Machine-learning estimates, not calculations

Crystal; System; Functional; Remark; Result
4H-SiC; substitutional B on the C site directly beside the Zr_C substitutional defect; ML-HSE06; shallow levels aren't counted; thermodynamic charge transition level (0/-1) from the valence band 2.07 eV
silicon; interstitial Na next to interstitial Na; ML-estimated HSE06; shallow levels aren't counted; (+2/0) level measured from the valence band maximum 0.98 eV